## SnWO4 (Pbcn), O vacancy
ML-DD-RSH-CAM results
remark: further charges may be stable
transition level above valence band (+1/0): 2.36 eV

## AgHg₂AlS₄ (I4̄2m), aluminum on the mercury site
ML-DFT-HSE06 results
remark: further charges may be stable
transition level above valence band (+1/0): 1.53 eV